Machine-learning estimates, not calculations

SrAg$_5$ (0001)/Ti$_3$AlC (100) by ML-r2SCAN+rVV10 → work per unit area to separate the interface into two free surfaces 2.2 J/m^2
FeNi$_3$ (110)/WN (10-10) by ML-r2SCAN+rVV10 → work per unit area to separate the interface into two free surfaces 3 J/m^2
PdSi (011)/VTc (111) by ML-r2SCAN+rVV10 → work per unit area to separate the interface into two free surfaces 4.4 J/m^2
F-43m ZnS(110) on Im-3 IrSb3(110) by ML-r2SCAN+rVV10 → work per unit area to separate the interface into two free surfaces 0.7 J/m^2
BaMoO$_4$ (001)/NaHoS$_2$ (10-14) by ML-r2SCAN+rVV10 → work per unit area to separate the interface into two free surfaces 0.8 J/m^2
Ta$_4$N$_5$ (001)/AgSbF$_6$ (100) by ML-r2SCAN+rVV10 (remark: this method failed a lab check: work of separation) → work per unit area to separate the interface into two free surfaces 2.8 J/m^2
TmTl (100)/InPO$_4$ (011) by ML-r2SCAN+rVV10 (remark: this method failed a lab check: work of separation) → work per unit area to separate the interface into two free surfaces 3.7 J/m^2
P63/mcm Zr5Al3C(10-11) on Pnma PtSi(101) by ML-r2SCAN+rVV10 → work per unit area to separate the interface into two free surfaces 3.6 J/m^2